Approximate values from a learned model for materials that may not exist

Calculations on tetragonal Zn<sub>5</sub>FeSn<sub>5</sub>RuAu<sub>8</sub> (P4/mmm) with ML-r2SCAN yield a CIE L* of 86.2.

Calculations on tetragonal Pd<sub>2</sub>Pt<sub>5</sub>Zn (P-42m) with ML-r2SCAN yield a CIE L* of 87.7.

Calculations on tetragonal Pt<sub>12</sub>Zn<sub>3</sub>Ga (P4/mmm) with ML-r2SCAN yield a CIE L* of 84.8.

Calculations on tetragonal Au<sub>12</sub>Zn<sub>3</sub>Sb (P4/mmm) with ML-r2SCAN yield a CIE L* of 86.0.

With ML-r2SCAN, we obtain for cubic GdMnVFe<sub>3</sub>Pd<sub>4</sub> (Im-3m) a CIE L* of 79.4.

Calculations on tetragonal Ca<sub>5</sub>La<sub>5</sub>Hf<sub>4</sub>Ti<sub>4</sub>Rh<sub>8</sub> (I4/m) with ML-r2SCAN yield a CIE L* of 75.7.

Calculations on tetragonal Sr<sub>2</sub>PdGa<sub>4</sub>Ge<sub>3</sub> (P-4m2) with ML-r2SCAN yield a CIE L* of 80.3.

Calculations on trigonal Ti<sub>2</sub>VCo<sub>3</sub> (P-3m1) with ML-r2SCAN yield a CIE L* of 76.8.

Calculations on monoclinic Mg<sub>4</sub>Zn<sub>5</sub>Sn<sub>2</sub> (C2/m) with ML-r2SCAN yield a CIE L* of 89.8.

Calculations on orthorhombic Ag<sub>4</sub>Au<sub>8</sub>Si (Pmm2) with ML-r2SCAN yield a CIE L* of 88.9.

Calculations on trigonal Pd<sub>7</sub>Zr<sub>2</sub>Te (P-3m1) with ML-r2SCAN yield a CIE L* of 77.0.

Calculations on rhombohedral Y<sub>3</sub>Pd<sub>8</sub>Ni (R3m) with ML-r2SCAN yield a CIE L* of 80.4.

Calculations on orthorhombic NbZnCoAu (Pmmm) with ML-r2SCAN yield a CIE L* of 79.5.

With ML-r²SCAN+rVV10, we obtain for Ru2TeSe3 (Pm) a CIE L* of 73.4.

Calculations on tetragonal ScB<sub>2</sub> (I4<sub>1</sub>/amd) with ML-r2SCAN yield a CIE L* of 68.1.

With ML-r2SCAN, we obtain for tetragonal Ca<sub>2</sub>Zn<sub>6</sub>MoRh<sub>3</sub> (I4<sub>1</sub>/amd) a CIE L* of 79.6.

Calculations on orthorhombic YMg<sub>6</sub>Ga<sub>6</sub> (Immm) with ML-r2SCAN yield a CIE L* of 88.7.

Calculations on orthorhombic ordered Mg<sub>0.4</sub>Zn<sub>0.6</sub>Ga (Ibam) with ML-r2SCAN yield a CIE L* of 87.7.

With ML-r2SCAN, we obtain for tetragonal Nb<sub>5</sub>Pt<sub>4</sub>Zn (P4/mmm) a CIE L* of 82.7.

Calculations on PdIn4Bi (C2/m) with ML-r2SCAN yield a CIE L* of 88.9.

With ML-r2SCAN, we obtain for orthorhombic Zr<sub>3</sub>Li (Cmcm) a CIE L* of 81.4.

Calculations on cubic Ca<sub>3</sub>Tl (Pm-3m) with ML-r2SCAN yield a CIE L* of 83.9.

With ML-r2SCAN, we obtain for monoclinic Er<sub>3</sub>Cu<sub>4</sub>Ti<sub>4</sub> (C2/m) a CIE L* of 78.9.

With ML-r2SCAN, we obtain for orthorhombic Ca<sub>7</sub>La<sub>4</sub>Y<sub>7</sub> (P2<sub>1</sub>2<sub>1</sub>2) a CIE L* of 81.8.

With ML-r2SCAN, we obtain for Y2AlZn3Ga4 (P-4m2) a CIE L* of 80.9.

With ML-r2SCAN, we obtain for Sr3Pt4Cu2 (C2/m) a CIE L* of 72.2.

With ML-r2SCAN, we obtain for cubic Ce<sub>6</sub>Pd<sub>13</sub>Zn<sub>4</sub> (Im-3m) a CIE L* of 75.6.

Calculations on monoclinic Y<sub>4</sub>IrSn<sub>2</sub> (C2/m) with ML-r2SCAN yield a CIE L* of 72.7.

Calculations on orthorhombic ScHfPtGa (Amm2) with ML-r2SCAN yield a CIE L* of 77.8.

Calculations on tetragonal Mg<sub>3</sub>Sc<sub>2</sub>ZnIn<sub>2</sub>Cu<sub>4</sub> (P-4) with ML-r2SCAN yield a CIE L* of 78.7.

Calculations on Ag8Mo8AuF3 (Cmcm) with ML-r2SCAN yield a CIE L* of 79.5.

Calculations on rhombohedral Ta<sub>3</sub>Sc<sub>2</sub>In (R3m) with ML-r2SCAN yield a CIE L* of 78.9.